Machine-learning estimates for possibly hypothetical materials (not simulated directly):

Calculations on LaGa2(10-12) (P6/mmm) on top of InGaO3(0001) (P63/mmc) with ML-r²SCAN+rVV10 (remark: this method failed a lab check) yield a work of separation of 2.36 J/m2.

Calculations on NiTe2(0001) (P-3m1) on top of Sr2NI(10-14) (R-3m), coincidence cell 2 with ML-r²SCAN+rVV10 (remark: this method failed a lab check) yield a work of separation of 0.52 J/m2.

With ML-r²SCAN+rVV10, we obtain for Al(110) (Fm-3m) on top of WO3(100) (Pnma) (remark: this method failed a lab check) a work of separation of 1.70 J/m2.

With ML-r²SCAN+rVV10, we obtain for LiTl(111) (Pm-3m) on top of FePd(100) (P4/mmm) (remark: this method failed a lab check) a work of separation of 2.46 J/m2.

Calculations on Co2MnGe(111) (Fm-3m) on top of InSb(111)A (F-43m) with ML-r²SCAN+rVV10 (remark: this method failed a lab check) yield a work of separation of 2.77 J/m2.

Calculations on Al(111) (Fm-3m) on top of SrTiO3(100) (Pm-3m) with ML-r²SCAN+rVV10 (remark: this method failed a lab check) yield a work of separation of 1.46 J/m2.

Calculations on Fd-3m LaNi2(110) on Ia-3 Gd2O3(110) with ML-r²SCAN+rVV10 (remark: this method failed a lab check) yield a work of separation of 1.86 J/m2.

With ML-r²SCAN+rVV10, we obtain for R-3m PdCoO2(01-15) on Fm-3m PrN(100) (remark: this method failed a lab check) a work of separation of 2.20 J/m2.

With ML-r²SCAN+rVV10, we obtain for Pnma PdGe(011) on Fm-3m TaN(100) (remark: this method failed a lab check) a work of separation of 1.70 J/m2.

Calculations on SrCl2(110) (Fm-3m) on top of SnO2(100) (P42/mnm) with ML-r²SCAN+rVV10 (remark: this method failed a lab check) yield a work of separation of 0.55 J/m2.

Calculations on Pnma NdGaO3(001) on P63/mmc MoTe2(0001) with ML-r²SCAN+rVV10 (remark: this method failed a lab check) yield a work of separation of 0.42 J/m2.

Calculations on VH2(111) (Fm-3m) on top of CaMg2Bi2(0001) (P-3m1) with ML-r²SCAN+rVV10 (remark: this method failed a lab check) yield a work of separation of 0.76 J/m2.

With ML-r²SCAN+rVV10, we obtain for Fm-3m ScB12(110) on Pm-3m LaMg(100), fit 2 (remark: this method failed a lab check) a work of separation of 3.66 J/m2.

Calculations on Na(100) (Im-3m) on top of Cu2CdSiSe4(010) (Pmn21) with ML-r²SCAN+rVV10 (remark: this method failed a lab check) yield a work of separation of 0.66 J/m2.

Calculations on ZrGe2(001) (Cmcm) on top of Ca2GeO4(010) (Pnma) with ML-r²SCAN+rVV10 (remark: this method failed a lab check) yield a work of separation of 1.11 J/m2.

With ML-r²SCAN+rVV10, we obtain for ZrC(100) (Fm-3m) on top of Bi2Sn2O7(110) (Fd-3m) (remark: this method failed a lab check) a work of separation of 1.09 J/m2.